Estimates, from a fitted model

Columns: ML-estimated forbidden gap [eV]; ML-estimated formation enthalpy [eV atom⁻¹]
Ba₂GeO₄: 5.10, -2.8
Cd₆BiGa₃S₁₂ (space group #14): 2.26, -0.74
CsB₃TeO₇: 4.39, -2.2
Li₅FeSe₄: 1.82, -1.2
Cu2Ti0.2V1.8O7 (space group C2/m): 2.09, -1.9
Gd₂Te₂.₉₁O₀.₀₉: 0.81, -1.6
TlPb₀.₅Sn₀.₅I₃ (space group #62): 1.89, -0.60
CaZnS₀.₉₈Se₀.₀₂O: 3.95, -2.1
PtSnS₄: 1.41, -0.46
Li₂SrSiS₄ (space group #121): 4.35, -1.6
IBr0.9F0.1: 1.58, -0.16
Fe(CuS)₃: 0.65, -0.38
Li₁.₄Rb₀.₆SrGeS₄: 3.70, -1.5
Cs₂WS₀.₂Br₅.₈ (space group #225): 1.21, -1.3
KPPbS3: 2.30, -0.72
Sr3P3N7: 4.28, -1.2
Ca₀.₀₅Sr₀.₉₅IrO₃: 0.40, -1.9
Zn₀.₁₉In₁.₈₁O₃ (space group #206): 3.44, -1.9
Ag₂SbS₂Se: 1.43, -0.20
KCaBO₃: 6.20, -2.9
Cs2TeF0.5Cl5.5: 2.85, -1.5
Sm₂TeCl₄: 2.90, -2.4
Ba2.7Sr0.3Ta2S8: 1.64, -1.8
Cs₂CdSn₂.₈₂Ge₀.₁₈Se₈: 2.00, -0.74
cubic spinel NiRh₂O₄: 1.80, -1.0
PrSmSe₃: 1.52, -2.2
CaP5 (space group P21/m): 1.34, -0.50
Rb₀.₁₆Tl₃.₈₄CdI₆: 2.78, -0.69
Cs₂SrS₂ (space group #72): 3.76, -1.7
K4C3BrO7: 5.61, -1.9
Cd₇Te₂₄S₁₀: 1.12, -0.19
KNi₄(BiO₃)₃: 2.11, -1.3